These calculated values have been blurred a little, so none is exact

The complex formed by P on the C site and O on the C site in 4H-CSi was studied in approximate HSE06, where its binding energy for O$_{C}$ (q = +2) + P$_{C}$ (q = +1) -> (O$_{C}$-P$_{C}$) (q = +3) (> 0 is attractive) equals -0.53 eV. The complex formed by Zr on the Hf site and S on the O site in monoclinic HfO$_2$ was studied in approximate HSE06, where its binding energy for S$_{O}$ (q = -1) + Zr$_{Hf}$ (q = 0) -> (S$_{O}$-Zr$_{Hf}$) (q = -1) (> 0 is attractive) equals 0.37 eV. The complex formed by F on the N site and C on the N site in GaN was studied in approximate HSE06, where its binding energy for C$_{N}$ (q = -1) + F$_{N}$ (q = +2) -> (C$_{N}$-F$_{N}$) (q = +1) (> 0 is attractive) equals 1.07 eV. The complex formed by interstitial F and Mg on the Zr site in monoclinic O$_2$Zr was studied in approximate HSE06 (remark: Mg_Zr–F_i can rearrange into a lower defect; F_i can rearrange into a lower defect), where its binding energy for Mg$_{Zr}$ (q = -2) + F$_{i}$ (q = -1) -> (Mg$_{Zr}$-F$_{i}$) (q = -3) (> 0 is attractive) equals 0.05 eV.